Estimated by a model fitted to DFT

crystal & space group & case & functional & result \\
\hline
tetragonal ZrO2 & - & Ca_Zr–V_Zr pair in the -6 charge state & estimated r2SCAN & hopping barrier for long-range diffusion 2.96 eV \\
SiC & - & interstitial Nb, q = 0, 4H & ML-predicted r2SCAN & migration energy 2.41 eV \\
CdTe & F-43m & Be_int in charge state +2, zinc-blende & surrogate r2SCAN & migration enthalpy 0.69 eV \\
Si3N4 & P63/m & migration of interstitial C, β-phase, charge 0 & surrogate r2SCAN & kinetic barrier to long-range diffusion 1.11 eV \\